Machine-learning estimates, not calculations

Within ML-predicted r2SCAN+rVV10, ε-GaSe(0001) covered by cubic strontium titanate (100) is found to have a work of interfacial separation of 0.35 J/m².
Within ML-predicted r2SCAN+rVV10, P4/mmm NbIr(101) on P-3m1 SnSe2(0001) (remark: this method failed a lab check: work of separation) is found to have a work of interfacial separation of 2.86 J/m².